Machine-learning estimates, not calculations

{"formula": "CuAu (101)/SrAgP (10-12) stack", "xc": "ML-r²SCAN+rVV10", "remark": "this method failed a lab check: work of separation", "work per unit area to separate the interface into two free surfaces [J/m²]": 1.7}
{"formula": "Ta2C (0001)/YB6 (110) stack", "xc": "ML-r²SCAN+rVV10", "work per unit area to separate the interface into two free surfaces [J/m²]": 4.3}
{"formula": "YP (100)/MnO (100) stack", "xc": "ML-r²SCAN+rVV10", "remark": "this method failed a lab check: work of separation", "work per unit area to separate the interface into two free surfaces [J/m²]": 1}
{"formula": "YbHg (110)/CaMg2Sb2 (0001) stack", "xc": "ML-r²SCAN+rVV10", "remark": "this method failed a lab check: work of separation", "work per unit area to separate the interface into two free surfaces [J/m²]": 1.2}
{"formula": "Rh2P (111)/CrO2 (101) stack", "xc": "ML-r²SCAN+rVV10", "work per unit area to separate the interface into two free surfaces [J/m²]": 1.8}
{"formula": "Mn5Ge3 (10-10)/MgWO4 (010) stack", "xc": "ML-r²SCAN+rVV10", "remark": "this method failed a lab check: work of separation", "work per unit area to separate the interface into two free surfaces [J/m²]": 0.5}
{"formula": "Ba3Nb2O8 (0001)/MgCl2 (0001) stack", "xc": "ML-r²SCAN+rVV10", "work per unit area to separate the interface into two free surfaces [J/m²]": 0.2}
{"formula": "LaTe (100)/YF3 (010) stack", "xc": "ML-r²SCAN+rVV10", "remark": "this method failed a lab check: work of separation", "work per unit area to separate the interface into two free surfaces [J/m²]": 0.4}